Neural-network predictions for possibly hypothetical materials (not simulated directly)

- Mo2SiC (space group P63/mmc): ML-r2SCAN dip reflectance 43 %
- AuNi2Si2 (space group #129): ML-r2SCAN solar absorptance of an opaque sample 42 %